## Be3N2 (space group R-3c)
ML-DFT (r2SCAN) results
electron effective mass: 0.45 m₀

## RhOF (space group P3m1)
ML-r2SCAN+rVV10 results
electron effective mass: 2.09 m₀